Crystal  Symmetry  Method  Longitudinal wave speed c_L [km/s]
Pr₂Zn₂GeO₇  P4̄2₁m, No. 113  ML-r²SCAN  5.69